Output of a DFT surrogate

[ML-r²SCAN] BaTiIrO6 [P312, No. 149]: formation energy = -2.20 eV per atom